Learned estimates of DFT results for possibly hypothetical materials

a-Y0.59Ge0.41O1.705; ML-r²SCAN with HSE06's shift (remark: a learned potential made the glass; this method failed a lab check); predicted Tauc gap 5.01 eV
Co2GeAl (Fm-3m), (110) surface; ML-RPBE; adsorption energy of N by RPBE 0.03 eV
tetragonal BaC4O4 (I4/mcm, no. 140); ML-r²SCAN+rVV10; formation energy -1.32 eV per atom
Lu2WO6 (P2/c), Zr on Lu's site, in the growth that favours it most; ML-r²SCAN with HSE06 band edges (remark: further charges may be stable); formation energy with Fermi level in mid gap -1.20 eV
a-Ge0.03As0.24Se0.73; ML-r²SCAN+D3 (remark: a learned potential made the glass); formation energy 0.00 eV/atom
amorphous Si81La10Ta9 oxide; an ML model of a learned potential; density 3.02 g/cm³
stack with a mixed oxide of cerium (50%) and ytterbium (50%) between amorphous SiO2 and amorphous HfO2 at a coverage of 10.9×10¹⁴ cations/cm²; ML-r2SCAN (remark: a learned potential made the glass; this method failed a lab check; the HfO2 is largely crystalline); threshold shift -0.345 V
tetragonal strontium tungstate (001) on orthorhombic scandium(III) telluride (001); ML-r²SCAN+rVV10 (remark: this method failed a lab check); work of separation 0.67 J/m²